These calculated values have been blurred a little, so none is exact

crystal, symmetry, case, theory, remark, result
β-Si3N4, -, Ge_Si-Ti_Si complex, approximate HSE06, Ge_Si–Ti_Si(-3) has rearranged away from the named sites; some electrons of Ge_Si–Ti_Si(-3) may be the host's own, binding energy (positive if they attract) (Ge_Si(-2) + Ti_Si(-1) → Ge_Si–Ti_Si(-3)) -0.73 eV
monoclinic ZrO2, -, one O atom in an interstitial position next to an extra O atom between lattice sites, approximate HSE06, O_i–O_i(0) is lower with its parts further apart, CBM-referenced depth of ε(0/-2) 2.76 eV
wurtzite AlN, -, Y substituting for Al next to a V_N vacancy, approximate HSE06, -, stabilization energy of the pair in Y_Al(0) + v_N(+1) → Y_Al–v_N(+1) 1.11 eV
4H-SiC, P63mc, As on Si's site next to interstitial C, approximate HSE06, -, binding energy of the pair in charge state +2 -0.95 eV
h-BN, P63/mmc, nearest-neighbor pair of B on the N site and B replacing a N atom, approximate HSE06, -, binding energy (Fermi level at the conduction band's bottom) -0.84 eV
monoclinic HfO2, -, C on O's site next to Zr on Hf's site, approximate HSE06, -, transition level above valence band (+3/+1) 2.38 eV
InGaAs2, P-4m2, "interstitial Mg atoms, q = +2, ordered zinc-blende", approximate r2SCAN, -, migration barrier (within the (0 0 1) plane) 1.26 eV
c-In2O3, -, Hf-on-In substitution as a nearest neighbour of an extra O atom between lattice sites, approximate HSE06, -, complex binding energy with E_F at the host's own trapped hole's level -0.21 eV
α-Al2O3, -, complex of substitutional calcium on the aluminum sublattice and germanium in place of one aluminum atom, approximate HSE06, -, energy gain upon Ca_Al(0) + Ge_Al(+1) → Ca_Al–Ge_Al(+1) 0.38 eV
beta-Ga2O3, C2/m, C on the O sublattice adjacent to the F-on-O substitution, approximate HSE06, -, complex binding energy for total charge +1 -0.15 eV
wurtzite GaN, P63mc, sulfur on the nitrogen site beside a lithium atom occupying a gallium site, approximate HSE06, -, binding energy when E_F lies at mid-gap 1.81 eV
α-quartz GeO2, -, Ge vacancy, approximate HSE06, v_Ge(-4) may not be converged; v_Ge can rearrange into a lower defect, E(-2/-4) − E_VBM 4.58 eV
InGaZnO4, P2/m, "one Ga atom in place of a host Zn atom with a vacant In site as its nearest neighbour, an ordered alloy", approximate HSE06, Ga_Zn–v_In can rearrange into a lower defect, binding energy of the -1 complex 0.75 eV
MgO, Fm-3m, "Ge migration by the interstitial mechanism, rock-salt, charge +2", approximate r2SCAN, -, migration enthalpy (in all three dimensions) 1.88 eV
α-quartz SiO2, -, nearest-neighbor pair of a Sn_Si substitution and C substituting for Si, approximate HSE06, the host may rearrange around C_Si–Sn_Si(-1); the host may rearrange around C_Si–Sn_Si(-2), (-1/-2) level measured from the valence band maximum 5.88 eV
c-Si, -, Zn in place of one Si atom next to interstitial Co, approximate HSE06, -, "complex binding energy, Zn_Si(0) + Co_i(+1) → Zn_Si–Co_i(+1) 0.94 eV"